Ge in Fd$\bar{3}$m, No. 227, substitutional Al
functional: an ML model of the study of a defect (r2SCAN, against HSE06's band edges)
remark: further charges may be stable
defect formation energy E$_{f}$ (E$_{F}$ at midgap, most favorable chemical potentials): 0.15 eV

NaSiB6 in Imma, Sc on Si's site, in the growth that favours it most
functional: ML-r2SCAN with HSE06 band edges
remark: further charges may be stable
formation energy for E$_{F}$ in the middle of the band gap: 2.27 eV

SrSnO$_{3}$ in Pnma, No. 62, Cl in an interstitial position
functional: an ML model of the study of a defect (r2SCAN, against HSE06's band edges, with one trapped carrier's self-interaction removed)
remark: further charges may be stable
defect formation energy E$_{f}$ (E$_{F}$ at midgap, most favorable chemical potentials): 5.83 eV

CuCo$_{2}$O$_{4}$ in I4$_{1}$/amd, No. 141, Fe-for-Co substitution
functional: an ML model of the study of a defect (r2SCAN, against HSE06's band edges)
remark: further charges may be stable
defect formation energy E$_{f}$ (E$_{F}$ at midgap, most favorable chemical potentials): 0.38 eV

Ge(TeO$_{3}$)$_{2}$ in P2$_{1}$/c, No. 14, P-for-Ge substitution, in the growth regime where the defect forms most readily
functional: ML-r2SCAN with HSE06 band edges
remark: further charges may be stable
formation energy for E$_{F}$ in the middle of the band gap: 0.61 eV

ordered Sc$_{0.25}$Ga$_{0.75}$N in Pmn2$_{1}$, No. 31, K in an interstitial position
functional: an ML model of the study of a defect (r2SCAN, against HSE06's band edges)
remark: further charges may be stable
defect formation energy E$_{f}$ (E$_{F}$ at midgap, most favorable chemical potentials): 6.35 eV

RbDyCdSe3 in Cmcm, Se vacancy, in the growth that favours it most
functional: ML-r2SCAN+rVV10 with HSE06 band edges
remark: further charges may be stable
formation energy for E$_{F}$ in the middle of the band gap: 1.40 eV

Rb$_{2}$NaNbSe$_{4}$ in Fddd, No. 70, F-for-Se substitution, in the growth regime where the defect forms most readily
functional: ML-r2SCAN+rVV10 with HSE06 band edges
remark: further charges may be stable
formation energy for E$_{F}$ in the middle of the band gap: 1.25 eV

Ca$_{4}$GeP$_{4}$ in P4$_{2}$/nmc, No. 137, Zr-for-P substitution, in the growth regime where the defect forms most readily
functional: ML-r2SCAN with HSE06 band edges
remark: further charges may be stable
formation energy for E$_{F}$ in the middle of the band gap: 2.95 eV

IrSbS in Pbca, No. 61, O-for-S substitution, in the growth regime where the defect forms most readily
functional: ML-r2SCAN with HSE06 band edges
remark: further charges may be stable
formation energy for E$_{F}$ in the middle of the band gap: 1.30 eV

ordered Mg$_{0.5}$Zn$_{0.5}$Se in Cm, No. 8, Al-for-Zn substitution, in the growth regime where the defect forms most readily
functional: ML-r2SCAN+rVV10 with HSE06 band edges
remark: further charges may be stable
formation energy for E$_{F}$ in the middle of the band gap: -0.40 eV

Cd$_{2}$OSe in I$\bar{4}$2d, No. 122, N-for-O substitution, in the growth regime where the defect forms most readily
functional: ML-r2SCAN with HSE06 band edges
remark: further charges may be stable
formation energy for E$_{F}$ in the middle of the band gap: 3.03 eV

Sr$_{2}$VN$_{3}$ in C2/c, No. 15, La-for-Sr substitution, in the growth regime where the defect forms most readily
functional: ML-r2SCAN with HSE06 band edges
remark: further charges may be stable
formation energy for E$_{F}$ in the middle of the band gap: -0.91 eV

Mg$_{2}$BeZnSe$_{3}$S in Cm, No. 8, Cu in an interstitial position
functional: an ML model of the study of a defect (r2SCAN+rVV10, against HSE06's band edges)
remark: further charges may be stable
defect formation energy E$_{f}$ (E$_{F}$ at midgap, most favorable chemical potentials): 1.34 eV

Sr$_{3}$GeS in Pnma, No. 62, Ga in an interstitial position, in the growth regime where the defect forms most readily
functional: ML-r2SCAN+rVV10 with HSE06 band edges
remark: further charges may be stable
formation energy for E$_{F}$ in the middle of the band gap: 1.86 eV

LaAuSe2 in Pbcm, Si on La's site, in the growth that favours it most
functional: ML-r2SCAN+rVV10 with HSE06 band edges
remark: further charges may be stable
formation energy for E$_{F}$ in the middle of the band gap: 1.87 eV